Estimates, from a fitted model

ML-estimated band gap [eV]
BaSCl (C2/m, #12) | 2.89
Ge0.2Te0.8 | 0.45
ZnIn2O4 (Pnma) | 3.04
Li2Al2SeS3 | 4.42
NaLaSnS4 | 2.56
TlCeSe2 | 1.56
Ag3SbSe3 | 1.61
Ba2NdPO6 | 5.43
Rb2HfCl6 | 5.25
RbIn5Se6 | 1.63
Lu2InBO6 | 4.62
Ba0.6Eu5.4S17Sb6 | 1.27
ZnNa2SiTe4 | 1.51
KTa3(BiO3)4 | 3.27
NdMg3As3 | 0.96
ZrAg2S4Pb | 1.42